Machine-learning estimates, not calculations

Crystal; Space group; Case; Method; Remark; Result
CuAu-I ordered InGaAs2; P-4m2; complex of a cadmium-on-indium substitution and a tungsten-on-indium substitution, atomically ordered alloy; ML-hybrid DFT (HSE06); -; E_bind (Fermi level at the valence band maximum, positive = bound) 0.7 eV
α-quartz SiO2; -; complex of a carbon-on-oxygen substitution and interstitial beryllium; ML-hybrid DFT (HSE06); -; E_bind (Fermi level at the conduction band minimum, positive = bound) 1.14 eV
cubic Y2O3; -; complex of a calcium-on-yttrium substitution and a potassium-on-yttrium substitution; surrogate hybrid DFT (HSE06); shallow levels aren't counted; (-/0) defect level above the top of the valence band 0.92 eV
ceria (CeO2); Fm-3m; interstitial C next to interstitial vanadium (V, which isn't a vacancy); estimated hybrid DFT (HSE06); -; E_bind (neutral defects, positive = bound) 1.68 eV
wurtzite GaN; P6_3mc; complex of a fluorine-on-nitrogen substitution and a tin-on-gallium substitution; estimated hybrid DFT (HSE06); -; E_bind (neutral defects, positive = bound) 1.11 eV
4H-SiC; P63mc; Al on Si's site next to Zn on C's site; surrogate hybrid DFT (HSE06); shallow levels aren't counted; (-/0) defect level above the top of the valence band 1.29 eV
h-BN; P63/mmc; Na on B's site next to a vacancy of N; ML-estimated hybrid DFT (HSE06); shallow levels aren't counted; (0/+) defect level above the top of the valence band 0.87 eV
zinc-blende GaAs; -; complex of an iron-on-gallium substitution and a molybdenum-on-gallium substitution; ML-predicted hybrid DFT (HSE06); shallow levels aren't counted; (+/2+) defect level above the top of the valence band 0.1 eV